Machine-learning estimates, not calculations

formula	functional	remark	work of separation [J/m²]
Nb2Se(001) [C2/m] deposited on Nb3B2(111) [P4/mbm]	ML-predicted r²SCAN+rVV10	-	2.96
VNi3(112) [I4/mmm] deposited on Pd3Sn(111) [Pm-3m]	ML-predicted r²SCAN+rVV10	-	3.69
PtSb(10-10) [P6_3/mmc] deposited on Be(0001) [P6_3/mmc]	ML-predicted r²SCAN+rVV10	-	1.04
RuB2(110)/Ce(001) interface	ML-predicted r²SCAN+rVV10	this method has passed no lab check, and failed one on pairs that react	3.96
CuAl(001) [C2/m] deposited on Ti3AlC(110) [Pm-3m]	ML-predicted r²SCAN+rVV10	-	4.05
I4/mmm TiH2(101) on I41/amd HfSiO4(110)	ML-predicted r²SCAN+rVV10	this method failed a lab check: work of separation	0.95
Mo3B2(110) [P4/mbm] deposited on InNbO4(110) [P2/c]	ML-predicted r²SCAN+rVV10	this method failed a lab check: work of separation	2.39
PdAs2(111) [Pa-3] deposited on CdS(111)A [F-43m]	ML-predicted r²SCAN+rVV10	this method failed a lab check: work of separation	1.17